Compound, Space group, System, Functional, Remark, Result
Co2ZrSn, "Fm-3m, no. 225", -, ML-r²SCAN, -, bulk modulus 161 GPa
Ta2Nb3CrGa4, "P4/mmm, no. 123", -, ML-r²SCAN, -, formation energy -0.26 eV per atom
crystalline Zr3TaN4 in contact with a-ZrO2, -, -, ML-r²SCAN, a learned potential made the glass; this method failed a lab check, effective work function 3.73 eV
La3AgO6, "Cmc2_1, no. 36", -, ML-r2SCAN and HSE06, -, static dielectric constant 17.8
HgZn4BeTe6, "C222, no. 21", -, ML-HSE, -, predicted band gap 2.02 eV
monolayer GeS on In(001), -, -, ML-r2SCAN+rVV10 with HSE06 band edges, this method failed a lab check, electron barrier 0.85 eV
K2SiO2S, "Amm2, no. 38", -, ML-r²SCAN, -, predicted band gap 4.07 eV
AsAlSe3, P21/c, (102) surface, ML-r2SCAN+D4, -, ionization energy 5.82 eV